Task: estimate the ML-DD-r²SCANH with spin-orbit coupling result for CaMg2N2 (I4/mcm).
Answer: predicted VBM–CBM gap 3.30 eV

Task: estimate the ML-HSE result for Nb2Hg2MoS3O15 (P-1).
Answer: predicted VBM–CBM gap 1.20 eV

Task: estimate the ML-HSE result for Pb2OBrF (No. 67).
Answer: predicted VBM–CBM gap 3.34 eV

Q: What does ML-HSE give for warwickite GaMgBO4?
A: The predicted VBM–CBM gap is 6.24 eV.

Q: What does ML-HSE give for V3Tl2Se6 (No. 2)?
A: The predicted VBM–CBM gap is 0.76 eV.

Q: What does ML-G0W0 with spin-orbit coupling give for YLuLi2Te4 (No. 11)?
A: The predicted VBM–CBM gap is 1.77 eV.

Q: What does ML-HSE give for CdCuIrH6 (No. 5)?
A: The predicted VBM–CBM gap is 1.87 eV.

Q: What does ML-HSE06+D3 give for ZnMg2Te3 (No. 36)?
A: The predicted VBM–CBM gap is 3.03 eV.